Machine-learning estimates, not calculations

- monoclinic HfO2 (space group P21/c), empty Hf lattice site next to Y at a site normally held by Hf: surrogate HSE06 (remark: shallow levels aren't counted) location of ε(0/-1) above the valence band edge 1.11 eV
- alpha-quartz SiO2 (space group P3221), interstitial C and Sc substituting for Si side by side: ML-predicted HSE06 stabilization energy of the pair in Sc_Si(-1) + C_i(+1) → Sc_Si–C_i(0) 1.69 eV